These calculated values have been blurred a little, so none is exact

At the approximate HSE06 level, a nearest-neighbor pair of substitutional Ge on the Al sublattice and a Ga_Al substitution in α-Al2O3 (remark: some electrons of Ga_Al–Ge_Al(-3) may be the host's own; some electrons of Ga_Al(-2) may be the host's own) shows an association energy for Ga_Al(-2) + Ge_Al(-1) → Ga_Al–Ge_Al(-3) of -1 eV.

At the approximate HSE06 level, Si substituting for Ge directly beside B occupying one Ge site in germanium shows an association energy for B_Ge(-1) + Si_Ge(0) → B_Ge–Si_Ge(-1) of -0.08 eV.

According to approximate HSE06, C on N's site next to O on N's site in wurtzite AlN has an energy lowering upon pairing, C_N(-1) + O_N(+1) → C_N–O_N(0) of 0.49 eV.

At the approximate HSE06 level, a single N vacancy in the first coordination shell of the H interstitial in wurtzite GaN (remark: the atom fills the vacancy) shows a pair binding energy at total charge +2 of 0.09 eV.

According to approximate HSE06, Y on Hf's site next to interstitial H in polar orthorhombic HfO2 (remark: the host may rearrange around Y_Hf(+1)) has a complex binding energy with E_F at the host's own trapped hole's level of -0.5 eV.

According to approximate HSE06, the V_O defect and P on the Si sublattice side by side in low quartz (SiO2) has an association energy for P_Si(-1) + v_O(0) → P_Si–v_O(-1) of 1.02 eV.

According to approximate HSE06, one Ga atom in place of a host Si atom and the Ti_Si substitutional defect on neighbouring sites in 4H-SiC has an energy gain upon Ga_Si(-1) + Ti_Si(0) → Ga_Si–Ti_Si(-1) of 0.14 eV.

At the approximate HSE06 level, the Al_Zr-F_i pair in m-ZrO2 (remark: Al_Zr–F_i(0) can rearrange into a lower defect; Al_Zr–F_i can rearrange into a lower defect; the host may rearrange around F_i(0); F_i can rearrange into a lower defect) shows a neutral-state association energy of 1.87 eV.